Within ML-HSE06 hybrid DFT, orthorhombic RbAc5O6(OH)4·2H2O(0 1 0) surface (space group Aea2) (from the bulk band edges) is found to have an ionization energy of 5.27 eV.

The (010) surface of Sr6HfGa8Si3O26 (space group Cm) (from the bulk band edges) was studied in ML-r2SCAN meta-GGA, where its ionization energy equals 6.71 eV.

monoclinic In2Ti2O7(1 0 0) surface (space group P21) (from the bulk band edges) was studied in ML-HSE06 hybrid DFT, where its ionization energy equals 8.17 eV.

rhombohedral Zn2ZrO4(0001) surface (space group R-3) (from the bulk band edges) was studied in ML-r2SCAN meta-GGA, where its ionization energy equals 6.70 eV.

The (1 0 0) facet of triclinic CaBiO(NO4) (space group P-1) (from the bulk band edges) was studied in ML-HSE06 hybrid DFT, where its ionization energy equals 7.27 eV.

Within ML-HSE06 hybrid DFT, monoclinic thallium zinc phosphate(1 0 0) surface (space group P21) (from the bulk band edges) is found to have an ionization energy of 7.11 eV.

rhombohedral Sb2MnTe4(01-12) surface (space group R-3m) (from the bulk band edges) was studied in ML-r2SCAN+rVV10, where its ionization energy equals 4.59 eV.

orthorhombic HgHfO3(1 0 0) surface (space group Pnma) (from the bulk band edges) was studied in ML-r2SCAN meta-GGA, where its ionization energy equals 6.57 eV.

Within ML-HSE06 hybrid DFT, monoclinic ScSbSe3(1 0 -1) surface (space group P21/c) (from the bulk band edges) is found to have an ionization energy of 5.51 eV.

Within ML-r2SCAN+rVV10, tetragonal K3Al4Sb4P(1 0 2) surface (space group I-42m) (from the bulk band edges) is found to have an ionization energy of 4.18 eV.

Within ML-HSE06 hybrid DFT, monoclinic Li11TiSb5(1 1 1) surface (space group Cm) (from the bulk band edges) is found to have an ionization energy of 3.54 eV.

Within ML-HSE06 hybrid DFT, orthorhombic bismuth niobate(0 1 0) surface (space group C2221) (from the bulk band edges) is found to have an ionization energy of 7.35 eV.

rhombohedral Ba3La4O9(11-20) surface (space group R3) (from the bulk band edges) was studied in ML-r2SCAN meta-GGA, where its ionization energy equals 3.51 eV.

monoclinic zirconium tetrabromide(1 0 0) surface (space group P2/c) (from the bulk band edges) was studied in ML-HSE06 hybrid DFT, where its ionization energy equals 7.85 eV.

Within ML-HSE06 hybrid DFT, trigonal neodymium dioxymonocyanamide(01-11) surface (space group P-3m1) (from the bulk band edges) (remark: 4f levels left out) is found to have an ionization energy of 6.18 eV.

triclinic C7Na12Li2O11S(1 -1 0) surface (space group P-1) (from the bulk band edges) was studied in ML-HSE06 hybrid DFT, where its ionization energy equals 4.06 eV.

orthorhombic thallium aluminum sulfate(1 0 1) surface (space group Pbca) (from the bulk band edges) was studied in ML-r2SCAN meta-GGA, where its ionization energy equals 7.66 eV.

trigonal Ba3In2WO9(10-11) surface (space group P-3m1) (from the bulk band edges) was studied in ML-HSE06 hybrid DFT, where its ionization energy equals 5.78 eV.

monoclinic BaOBr(1 0 0) surface (space group C2/m) (from the bulk band edges) was studied in ML-r2SCAN+U, where its ionization energy equals 6.23 eV.

The (010) surface of CsCu2NbTe4 (space group Ama2) (from the bulk band edges) was studied in ML-HSE06 hybrid DFT, where its ionization energy equals 4.28 eV.

Within ML-HSE06 hybrid DFT, orthorhombic CsNdZnTe3(1 0 0) surface (space group Cmcm) (from the bulk band edges) (remark: 4f levels left out) is found to have an ionization energy of 4.83 eV.

Within ML-HSE06 hybrid DFT, orthorhombic yttrium orthoferrite(1 0 0) surface (space group Pnma) (from the bulk band edges) is found to have an ionization energy of 6.85 eV.

Within ML-r2SCAN meta-GGA, orthorhombic strontium selenate(2 1 0) surface (space group Pnnm) (from the bulk band edges) is found to have an ionization energy of 8.14 eV.

The (0001) surface of NpH3 (space group P63/mmc) (from the bulk band edges) was studied in ML-HSE06 hybrid DFT, where its ionization energy equals 4.50 eV.